{"compound": "CaMg₂ deposited on F-terminated diamond(110)", "method": "ML-r2SCAN with HSE06 band edges", "remark": "this method failed a lab check", "Schottky barrier height for electrons [eV]": 0.66}
{"compound": "TaGe₂ deposited on GaAs(100)", "method": "ML-r2SCAN with HSE06 band edges", "remark": "this method failed a lab check", "Schottky barrier height for electrons [eV]": 0.66}